Machine-learning estimates, not calculations

According to estimated r2SCAN+rVV10, a film of As2S3 (010) (P21/c) on Rb2O (111) (Fm-3m) has a work of separation of 0.42 J/m².
At the estimated r2SCAN+rVV10 level, a film of CoGe (001) (C2/m) on Ag2F (10-10) (P-3m1) shows a work of separation of 2.1 J/m².
At the estimated r2SCAN+rVV10 level, a film of MoGe2 (001) (Pnma) on Li (110) (Im-3m) shows a work of separation of 2.37 J/m².
At the estimated r2SCAN+rVV10 level, a film of Ag (100) (Fm-3m) on LaPd3 (111) (Pm-3m) shows a work of separation of 2.2 J/m².